{"formula": "Mg2NbCu3As4", "sg": "P-42m, tetragonal", "xc": "ML-HSEsol", "static relative permittivity": 13}
{"formula": "Ba2ZrO4", "sg": "Fd-3m", "xc": "ML-r2SCAN+U, with HSE06's ε∞", "static relative permittivity": 14}